Estimated by a model fitted to DFT

compound	space group	system	theory	remark	result
bixbyite Y2O3	-	substitutional Si on the Y sublattice paired with a Na atom at an interstitial site	surrogate HSE06	shallow levels aren't counted	ε(+3/+2) above the valence band maximum 0.43 eV
zinc-blende SiGe	F-43m	Al_Si substitution next to an O atom occupying a Si site, an ordered alloy	ML-HSE06	shallow levels aren't counted	location of ε(+1/0) above the valence band edge 0.42 eV
monoclinic ZrO2	-	Li on the Zr site next to interstitial Cu	estimated HSE06	shallow levels aren't counted	transition level above valence band (+1/0) 1.03 eV
ZnTe	F-43m	Ti substituting for Zn in the first coordination shell of a single Te vacancy	ML-predicted HSE06	shallow levels aren't counted	thermodynamic +2/0 level above the valence band 1 eV
α-Al2O3	-	1NN complex of Cd on the Al sublattice with substitutional Be on the Al site	ML-predicted HSE06	shallow levels aren't counted	location of ε(-1/-2) above the valence band edge 1.9 eV
orthorhombic Si2N2O	-	B-on-Si substitution next to Sr at a site normally held by Si	estimated HSE06	shallow levels aren't counted	-1/-2 level relative to the VBM 2.68 eV
wurtzite ZnO	P63mc	one Ni atom in an interstitial position and C occupying one O site side by side	surrogate HSE06	shallow levels aren't counted	energy of the +2/+1 transition above the valence band top 0.87 eV
bulk 2H-WS2	-	Re_W substitutional defect immediately neighbouring the N interstitial	ML-predicted HSE06	shallow levels aren't counted	thermodynamic charge transition level (+1/0) from the valence band 0.25 eV
diamond cubic Si	-	Bi on Si's site next to Pd on Si's site	ML-estimated HSE06	shallow levels aren't counted	transition level for +1/0 relative to the VBM 0.5 eV
germanium	-	Pt_Ge-Be_i pair	ML-estimated HSE06	shallow levels aren't counted	transition level above valence band (0/-1) 0.63 eV
HfZrO4	Pc	Li on Zr's site next to P on O's site, an ordered alloy	estimated HSE06	shallow levels aren't counted	location of ε(-2/-4) above the valence band edge 3.52 eV
rutile TiO2	-	H interstitial as a nearest neighbour of substitutional Ni on the Ti site	ML-HSE06	shallow levels aren't counted	-1/-2 charge-state transition energy above the VBM 3.29 eV
rock-salt MgO	-	lithium at a magnesium site paired with a potassium interstitial	surrogate HSE06	shallow levels aren't counted	+1/0 ionization level above the VBM 0.16 eV
bixbyite Sc2O3	-	nearest-neighbor pair of substitutional nitrogen on the oxygen sublattice and substitutional lithium on the scandium sublattice	surrogate HSE06	shallow levels aren't counted	position of the +4/+3 level above the VBM 0.53 eV
4H-SiC	P63mc	Al in place of one Si atom next to I substituting for Si	ML-predicted HSE06	shallow levels aren't counted	position of the 0/-1 level above the VBM 2.78 eV
monoclinic HfO2	-	nearest-neighbor pair of a C atom at an interstitial site and Si on the Hf site	ML-HSE06	shallow levels aren't counted	transition level above valence band (-3/-4) 5.53 eV
zircon-type HfSiO4	-	Zn_Hf-V_Si pair	estimated HSE06	shallow levels aren't counted	-3/-6 ionization level above the VBM 3.65 eV
zinc-blende ZnS	F-43m	H interstitial directly beside the Mn_i defect	ML-predicted HSE06	shallow levels aren't counted	(+2/+1) level measured from the valence band maximum 1.44 eV
zinc-blende GaAs	-	complex of interstitial Fe and one Cu atom in an interstitial position at nearest-neighbour separation	estimated HSE06	shallow levels aren't counted	ε(+1/-1) referenced to the valence band edge 1.28 eV
rutile SnO2	-	Si_Sn substitutional defect paired with substitutional Sb on the Sn site at nearest-neighbour distance	ML-predicted HSE06	shallow levels aren't counted	position of the +2/+1 level above the VBM 0.16 eV
quartz-type GeO2	-	nearest-neighbour configuration of the Mg-on-Ge substitution and S at a site normally held by O	surrogate HSE06	shallow levels aren't counted	position of the -1/-2 level above the VBM 3.81 eV
C	Fd-3m	nearest-neighbor pair of interstitial N and a vacancy on the C site	ML-estimated HSE06	shallow levels aren't counted	transition level above valence band (+2/+1) 0.23 eV
In0.5Ga0.5As, with In and Ga in alternate (001) planes (the real alloy is mostly random)	-	first-neighbour pair formed by Si occupying one In site and substitutional Nb on the Ga site	ML-estimated HSE06	shallow levels aren't counted	ε(+3/+1) referenced to the valence band edge 0.06 eV
wurtzite AlN	-	Te-on-N substitution directly beside the C-on-N substitution	ML-predicted HSE06	shallow levels aren't counted	ε(+2/+1) − E_V 1.16 eV
A-La2O3	-	C on O's site next to Ga on La's site	ML-predicted HSE06	shallow levels aren't counted	-2/-4 charge-state transition energy above the VBM 4.88 eV
romarchite (SnO)	-	single Ge atom replacing Sn with the B_Sn substitutional defect as its nearest neighbour	ML-HSE06	shallow levels aren't counted	transition level above valence band (+1/0) 0.39 eV
beta-Si3N4	-	C_Si substitution paired with Zr at a Si site	ML-estimated HSE06	shallow levels aren't counted	-3/-4 ionization level above the VBM 5.29 eV
h-BN	P63/mmc	complex of the W_B substitutional defect and Cl substituting for N at nearest-neighbour separation	ML-predicted HSE06	shallow levels aren't counted	thermodynamic +4/+3 level above the valence band 0.65 eV
α-quartz SiO2	P3221	nearest-neighbor pair of Se replacing an O atom and C in place of one O atom	ML-HSE06	shallow levels aren't counted	ε(-1/-2) − E_V 5.41 eV
wurtzite GaN	-	Ta_Ga substitutional defect and the Ga interstitial side by side	ML-estimated HSE06	shallow levels aren't counted	transition level above valence band (+5/+3) 0.92 eV
bixbyite In2O3	-	single Zr atom replacing In adjacent to Cr at an interstitial site	ML-estimated HSE06	shallow levels aren't counted	ε(+4/+3) above the valence band maximum 0.97 eV
beta-Ga2O3	C2/m	one O atom in an interstitial position and Y substituting for Ga on neighbouring sites	ML-estimated HSE06	shallow levels aren't counted	transition level above valence band (+1/0) 1.41 eV